Estimates, from a fitted model

Columns: ML-estimated band gap [eV]; ML-estimated volume per atom V₀ [Å³]; ML-estimated enthalpy of formation [eV/atom]; ML-estimated highest optical phonon frequency [cm-1]; ML-estimated Debye temperature [K]
CaB12O19 | 7.08 10.12 -2.76 1600 642
Zn0.7S0.4Ga0.3P0.6 | 2.13 19.71 -0.66 400 370
BH4I3O11 | 4.05 12.31 -0.80 2100 263
NH4CdBr3 | 4.11 17.92 -0.70 2100 169
AlAgBe2O4 | 3.77 9.36 -2.62 910 623
SnSe0.4S0.6 | 0.99 25.3 -0.50 260 205
Ga4Ho2O9 | 4.82 11.44 -2.86 770 529
Y4N2Te1.9O0.1S | 1.64 23.2 -1.98 560 265
Fe2Ba2S5 (No. 46) | 0.46 24.3 -1.41 390 255
Mg4TiN4 | 2.70 11.98 -1.17 770 683
SbBr | 1.12 32.9 -0.40 180 134
LuAl3S6 | 3.26 21.0 -1.58 490 329
Ca12Al2Sn3As12P2 | 0.99 24.8 -1.04 370 295
Cu6Cl2O5 | 1.55 13.49 -0.78 630 285
Cd0.5Ga2.25Ag0.25Se0.2Te3.8 | 1.14 30.7 -0.46 240 190
ZnErRbSe3 | 2.54 28.0 -1.60 230 191
La0.15Eu2.85Bi4S9 | 1.05 25.8 -1.19 270 210
Cu2GeSe0.5S2.5 | 1.54 19.03 -0.36 400 304
PBiTe2O8 (No. 14) | 3.51 14.27 -1.57 1000 282
In0.95Al0.05As | 0.52 27.6 -0.30 290 246
Rb0.2K0.8SbP2S6 (No. 4) | 2.84 25.0 -0.59 560 206
CuAuTe | 0.63 20.9 -0.09 190 161
Cd0.04In0.93Te0.07As0.96 | 0.57 28.2 -0.28 220 233
In1.9Bi0.1O3 | 3.57 12.92 -1.85 670 407
CsSb0.6Bi0.4S2O8 | 3.98 15.98 -1.66 1200 248
Cs2SBr6 | 2.19 33.8 -1.01 300 124
Mg0.3Si2.7Os2 | 0.69 13.97 -0.40 490 413
ZnErKTe3 | 1.75 32.5 -1.20 190 162
CsSeTe5YZn4 | 1.62 30.5 -0.95 240 180
SnCoH2O4 | 2.83 9.54 -1.44 2100 480
Nd0.04Pr1.96O3 (No. 164) | 3.99 15.94 -3.75 460 344
SrGa1.8Pr0.2S4 | 3.62 23.6 -1.48 420 285